crystal & space group & system & theory & remark & result \\
\hline
CsK2Na3H6 & R-3c, rhombohedral & - & ML-HSE06 & - & estimated bandgap 3.91 eV \\
CaAg2S2 & P-3m1, trigonal & Ag self-interstitial (Ag_{i}) & ML-r²SCAN+rVV10 with HSE06 band edges & further charges may be stable & (0/+1) level relative to the valence band maximum 1.99 eV \\
Ca2Ni2Rh & Immm, orthorhombic & - & ML-r²SCAN & - & bulk modulus 84 GPa \\
Zn11Mo4O23 & P63/mcm & - & ML-HSE06 & - & optical dielectric constant 3.90 \\